CoLaB metallic glass (atomic ratio Co:La:B = 50:34:16) by ML-r²SCAN (remark: a learned potential made the glass) -> mass density (ρ) 7.05 g cm⁻³